Machine-learning estimates, not calculations

- wurtzite AlN [P63mc], I on N's site next to Lu on Al's site: estimated hybrid DFT (HSE06) binding energy E_b (positive means attraction) for (I_N-Lu_Al)⁰ from I_N⁰ + Lu_Al⁰ 0.41 eV
- monoclinic zirconium dioxide [P21/c], Li–N defect pair (Li_i–N_i): ML-estimated hybrid DFT (HSE06) binding energy E_b (positive means attraction) for neutral pair from neutral constituents 3.14 eV
- 4H-silicon carbide, Be–Bi defect pair (Be_Si–Bi_C): estimated hybrid DFT (HSE06) binding energy E_b (positive means attraction) for (Be_Si-Bi_C)⁺² from Be_Si⁰ + Bi_C⁺² 3.04 eV
- sinoite (disilicon dinitride oxide), I–Ta defect pair (I_N–Ta_Si): ML-estimated hybrid DFT (HSE06) binding energy E_b (positive means attraction) for (I_N-Ta_Si)⁺³ from I_N⁺² + Ta_Si⁺¹ -0.81 eV
- alpha-quartz silica [P3221], Cu–F defect pair (Cu_i–F_i): estimated hybrid DFT (HSE06) binding energy E_b (positive means attraction) for (Cu_i-F_i)⁺¹ from Cu_i⁺¹ + F_i⁰ 1.93 eV
- baddeleyite-type hafnia, Cu–Cu defect pair (Cu_i–Cu_i): ML-estimated hybrid DFT (HSE06) binding energy E_b (positive means attraction) for Fermi level at the host's own trapped hole's level -1.6 eV
- hexagonal gallium nitride, Ca–Ti defect pair (Ca_Ga–Ti_Ga): ML-hybrid DFT (HSE06) binding energy E_b (positive means attraction) for (Ca_Ga-Ti_Ga)⁰ from Ca_Ga⁻¹ + Ti_Ga⁺¹ 0.73 eV
- α-aluminum oxide [R-3c], Be–K defect pair (Be_i–K_i): ML-predicted hybrid DFT (HSE06) binding energy E_b (positive means attraction) for (Be_i-K_i)⁻¹ from Be_i⁰ + K_i⁻¹ 0.86 eV
- zircon-type hafnium silicate, La–H defect pair (La_Hf–H_i): surrogate hybrid DFT (HSE06) binding energy E_b (positive means attraction) for E_F at the VBM -0.11 eV
- hexagonal lanthana, C–N defect pair (C_La–N_O): ML-hybrid DFT (HSE06) binding energy E_b (positive means attraction) for (C_La-N_O)⁺⁵ from C_La⁺¹ + N_O⁺⁴ 1.84 eV
- HfZrO4 [Pc], Mg on Zr's site next to N on O's site, an ordered alloy: ML-estimated hybrid DFT (HSE06) binding energy E_b (positive means attraction) for (Mg_Zr-N_O)⁺¹ from Mg_Zr⁻² + N_O⁺³ 2 eV
- zinc-blende indium phosphide, Te–K defect pair (Te_P–K_i): ML-estimated hybrid DFT (HSE06) binding energy E_b (positive means attraction) for E_F at the CBM -0.33 eV
- diamond cubic silicon [Fd-3m], Ag–Ag defect pair (Ag_Si–Ag_Si): ML-estimated hybrid DFT (HSE06) binding energy E_b (positive means attraction) for (Ag_Si-Ag_Si)⁰ from Ag_Si⁰ + Ag_Si⁰ 1.71 eV
- wurtzite zinc oxide [P63mc], Sc–N defect pair (Sc_Zn–N_i): ML-estimated hybrid DFT (HSE06) binding energy E_b (positive means attraction) for (Sc_Zn-N_i)⁺¹ from Sc_Zn⁺¹ + N_i⁰ 0.35 eV
- β-silicon nitride, Hf–Na defect pair (Hf_Si–Na_i): estimated hybrid DFT (HSE06) binding energy E_b (positive means attraction) for neutral pair from neutral constituents 1.51 eV
- zinc-blende Si0.5Ge0.5 [F-43m], Ba–O defect pair (Ba_Ge–O_i), an ordered alloy: surrogate hybrid DFT (HSE06) binding energy E_b (positive means attraction) for E_F at midgap 0.99 eV
- cubic gallium arsenide, Cl–Ni defect pair (Cl_As–Ni_i): estimated hybrid DFT (HSE06) binding energy E_b (positive means attraction) for neutral pair from neutral constituents 0.43 eV
- cubic diamond (carbon), P–Zn defect pair (P_C–Zn_C): ML-estimated hybrid DFT (HSE06) binding energy E_b (positive means attraction) for neutral pair from neutral constituents 4.34 eV
- tetragonal STO [I4/mcm], Ta–Ni defect pair (Ta_Sr–Ni_i): estimated hybrid DFT (HSE06) binding energy E_b (positive means attraction) for E_F at midgap 0.12 eV
- rutile GeO2 [P42/mnm], F on O's site next to Y on Ge's site: surrogate hybrid DFT (HSE06) binding energy E_b (positive means attraction) for (F_O-Y_Ge)⁰ from F_O⁺¹ + Y_Ge⁻¹ 0.92 eV
- bixbyite yttria, Te–C defect pair (Te_O–C_i): ML-estimated hybrid DFT (HSE06) binding energy E_b (positive means attraction) for E_F at midgap 0.81 eV
- diamond-cubic germanium, Cl–P defect pair (Cl_Ge–P_Ge): surrogate hybrid DFT (HSE06) binding energy E_b (positive means attraction) for neutral pair from neutral constituents 1.32 eV
- beta-gallium(III) oxide, Al–B defect pair (Al_Ga–B_Ga): surrogate hybrid DFT (HSE06) binding energy E_b (positive means attraction) for neutral pair from neutral constituents 0.01 eV